Predictions of a model fitted to DFT for known or invented materials

Ti$_{2}$N (110) on SiC (110) [F$\bar{4}$3m]; ML-r2SCAN+rVV10 with HSE06 band edges (remark: this method failed a lab check); electron barrier: 0.6 eV
Sc3AsP2 (Pnma), (001) surface; ML-r²SCAN; surface energy: 0.8 J/m2
GdI$_{4}$Tl (No. 15); ML-r2SCAN+rVV10; electron effective mass: 9 m_e
P63mc InN(10-10) on I-42d CdSnP2(110); ML-r2SCAN+rVV10 with HSE06 band edges; valence offset (film less substrate): -0.6 eV
Li2ZnF4 (Fd-3m); ML-HSE06; predicted band gap: 7.7 eV
amorphous Al69Co31 oxide; ML-r2SCAN+rVV10 (remark: a learned potential made the glass); density: 3.8 g/cm³
FeLi$_{2}$Se$_{4}$Ta (No. 111); ML-HSE06 (remark: without LO-TO splitting); highest zone-center phonon: 379 cm-1
CSb$_{3}$Th$_{5}$ (No. 193); ML-r²SCAN; plasma frequency: 2.7 eV
Sc3IrSi3 (Pnma), (101) surface; ML-r²SCAN; work function: 3.5 eV
LaNi$_{2}$S$_{4}$ (No. 11); ML-r²SCAN; hole mass: 2.6 m_e
Mg2Al8TeSN8 (R-3); ML-r²SCAN; electronic permittivity by r2SCAN: 4.7
La$_{3}$Sc$_{5}$ (No. 65); ML-r²SCAN; plasma frequency: 2.6 eV
face-centered cubic Au, isolated Zn impurity; ML-r²SCAN; heat of solution from its element: -0.5 eV
AgInO$_{2}$ (No. 166), rhodium substituting for indium ($\mathrm{Rh_{In}}$); ML-DD-RSH-CAM (remark: further charges may be stable); transition level above valence band (0/-1): 2.3 eV
CaMg$_{3}$Nd$_{5}$ (No. 193); ML-r²SCAN; plasma frequency: 2.1 eV
Al$_{4}$CdSSb$_{4}$ (No. 160); ML-HSE06; predicted band gap: 1.3 eV